Surrogate-model predictions

| Formula | Theory | Remark | W_sep [J m⁻²] |
|---|---|---|---|
| Pm-3m RuAl(110) on Ima2 Ba2In2O5(100) | surrogate r2SCAN+rVV10 | this method failed a lab check: work of separation | 2.29 |
| NaCl-type GdSb(100) deposited on B1 MgO(100) | surrogate r2SCAN+rVV10 | this method failed a lab check: work of separation | 0.74 |
| tetragonal zirconia-type HfO2(001) covered by Au(111) | surrogate r2SCAN+rVV10 | this method failed a lab check: a work of adhesion's change between two substrates | 0.61 |
| tetragonal Zr3Te(110) deposited on orthorhombic YGe(010) | surrogate r2SCAN+rVV10 | - | 2.84 |